Rough figures, taken from calculations and perturbed at random.

Using approximate r2SCAN meta-GGA, we find that the migration energy (Em) parallel to [0 0 1] for interstitial Li diffusion in wurtzite AlN (P63mc, q=+1) is about 1.24 eV.
The approximate HSE06 hybrid DFT number for the migration barrier for 3D percolation of interstitial P diffusion in fluorite-type CaF2 (Fm-3m, q=+5) (remark: 7 of the search's elastic bands or relaxations gave no result, which could hide a lower path; In r2SCAN a form with the displaced host atom further from the guest, or the host further rearranged, lies up to 0.1 eV below the lowest compact form; In r2SCAN the search met a form with two or more host atoms on other elements' sites, 2.6 eV under the path's top) is about 2.84 eV.
With approximate r2SCAN meta-GGA, the migration barrier for 3D percolation for interstitial Br diffusion in zinc-blende BAs (F-43m, q=+1) is about 0.9 eV.
If you need the migration barrier in the (0 0 1) plane for S migration by the interstitial mechanism in InGaAs2 (P-4m2, ordered zinc-blende, charge 0), approximate HSE06 hybrid DFT gives about 0.71 eV.
Turning to F migration by the vacancy mechanism in Al2O3 (C2/m, θ-phase, on O's site, paired with a vacancy of O, charge +1) (remark: At the highest saddle the closed shell isn't the lowest electronic state), the approximate HSE06 hybrid DFT migration energy (Em) parallel to [0 1 0] amounts to 3.54 eV.
In the approximate r2SCAN meta-GGA description of Na migration by the interstitial mechanism in SnO (P4/nmm, tetragonal, charge +1), the migration barrier in the (0 0 1) plane is 0.8 eV.
With the approximate r2SCAN meta-GGA functional, the migration barrier for 3D percolation for interstitial As diffusion in orthorhombic YF3 (Pnma, q=-1) works out to about 1.44 eV.
The approximate HSE06 hybrid DFT value of the migration barrier in the (1 0 0) plane for interstitial Ni diffusion in monoclinic HfO2 (P21/c, q=0) is 1.73 eV.
The approximate r2SCAN meta-GGA data give the migration barrier for 3D percolation for interstitial Br diffusion in zinc-blende GaP (F-43m, q=+1) as about 1.2 eV.
